Rough figures, taken from calculations and perturbed at random.

The table lists the approximate DFT-r2SCAN energy relative to the main interface site (in place of Si, in the first atomic layer of Si0.5Ge0.5) for N incorporated on Ge or Si sites at the boundary between the Si0.5Ge0.5 layer and the underlying Si(001) (1.69×10¹⁴ per cm²) (remark: another sort of site lies lower; the alloy is an ordered stand-in) as about 0.00 eV.
For a system consisting of Fd-3m La2Hf2O7(110) on Fm-3m CaF2(110), the approximate r2SCAN+rVV10 with HSE06 band edges valence offset (film less substrate) is about 2.83 eV.
The table lists the approximate DFT-HSE06 migration barrier (in all three dimensions) for C(i) diffusion in zinc blende cadmium telluride (net charge 0, unpaired electrons: 2) (remark: If the spin changes on the way, to 0 unpaired electrons, the barrier in r2SCAN could be as low as 0.78 eV; If the spin changes on the way, to 0 unpaired electrons, the barrier in HSE06 could be as low as 0.80 eV) as 1.07 eV.
Question: For a defect pair of Ga on the Al site and Ti on the Al site in 2H-aluminum nitride, what is the binding energy (positive if they attract) (between neutral defects) in approximate DFT-HSE06? Answer: about 0.38 eV.
Approximate DFT-r2SCAN puts the upper bound on the migration barrier (in all three dimensions) for Zn(i) diffusion in α-quartz germanium dioxide (doubly positive) at about 1.4 eV.
[approximate DFT-r2SCAN] The migration barrier (in all three dimensions) for Pt(i) diffusion in rhombohedral lanthanum aluminate (net charge 0) is 1.47 eV.
In the case of a defect pair of Ga on the Zr site and Mg on the Zr site in monoclinic zirconia, the metastable transition level below conduction band (-2/-3) from approximate DFT-HSE06 is 3.56 eV.
In approximate DFT-HSE06, the binding energy (positive if they attract) (between neutral defects) associated with a defect pair of Ga on the Hf site and La on the Zr site in ordered Hf0.5Zr0.5O2 (Pc, an ordered alloy) (remark: the host may rearrange around Ga_Hf–La_Zr(0)) is about 1.28 eV.
The approximate r2SCAN+rVV10 with HSE06 band edges functional places the electron barrier from the lower sheet into the upper for BiI3 on In2Se3-oct at about 0.46 eV.
Note on Sr on Hf's site next to interstitial F in monoclinic HfO2 (P21/c) (remark: Sr_Hf–F_i(0) can rearrange into a lower defect; the host may rearrange around Sr_Hf–F_i(0); Sr_Hf–F_i can rearrange into a lower defect; the host may rearrange around Sr_Hf(0); the host may rearrange around F_i(0); F_i can rearrange into a lower defect): binding energy (positive if they attract) (Sr_Hf(0) + F_i(0) → Sr_Hf–F_i(0)) with approximate DFT-r2SCAN is 1.91 eV.
Q: What is the approximate r2SCAN (VASP, relaxed) shift of the electron barrier for the Se_Ge defect at film site 2 of Ge/a-Ti0.50Ge0.50 interface sample 1 (coordination environment: 3 Ti, 2 Ge)? A: -0.1 eV.
[approximate r2SCAN+rVV10 with HSE06 band edges] The electron barrier for P63/mmc Zr2InN(0001) on P3121 GaAsO4(0001) (remark: this method failed a lab check: a barrier's change between two metals on one substrate) is about 0.51 eV.
Using approximate DFT-r2SCAN, we find that the migration barrier (along [0 0 1]) for Ag(i) diffusion in zircon-type ZrSiO4 (singly positive) is about 0.2 eV.
